Estimated by a model fitted to DFT

ML-HSE06 run on tetragonal germanium(IV) oxide, In-Cr pair (In_Ge–Cr_i) (remark: shallow levels aren't counted) finished: (2+/+) CTL above the VBM = 1.74 eV
estimated HSE06 run on rutile tin(IV) oxide (P4_2/mnm, tetragonal), Cu-Hf pair (Cu_Sn–Hf_Sn) (remark: shallow levels aren't counted) finished: (2−/3−) CTL above the VBM = 2.25 eV
estimated HSE06 run on 4H-carborundum (P6_3mc, hexagonal), Zr-C pair (Zr_C–C_i) finished: complex binding energy (neutral defects, positive means attraction) = 1.41 eV
ML-predicted HSE06 run on zincblende boron nitride, Na-K pair (Na_B–K_i) finished: complex binding energy (Fermi level at the valence band maximum, positive means attraction) = 0.77 eV